ML estimates

| compound | symmetry | method | hole density of states mass [m_e] |
|---|---|---|---|
| SrTi5O11 | No. 62 | ML-DFT-r2SCAN | 8.3 |